These calculated values have been blurred a little, so none is exact

Formula, Space group, Case, Functional, Remark, Result
monoclinic HfO2, P21/c, C on O's site next to C on O's site, approximate HSE06, C_O–C_O(+6) may not be converged; a level of C_O–C_O may be missing, "complex binding energy (C(O)³⁺ + C(O)³⁺ ⇌ (C(O)-C(O))⁶⁺, energy cost of separating the pair) 2.26 eV"
wurtzite gallium nitride, P63mc, As(N)–As(N) center, approximate HSE06, -, "complex binding energy (Fermi level at the valence band maximum, energy cost of separating the pair) 1.56 eV"
4H-silicon carbide, -, N(C)–N(i) center, approximate HSE06, N_i can rearrange into a lower defect, "complex binding energy (N(C)⁺ + N(i)⁺ ⇌ (N(C)-N(i))²⁺, energy cost of separating the pair) -0.15 eV"